Rough figures, taken from calculations and perturbed at random

* monoclinic HfO2, Zr_Hf-Cu_i pair: approximate HSE06 binding energy for Zr_Hf(0) + Cu_i(+2) → Zr_Hf–Cu_i(+2) -0.29 eV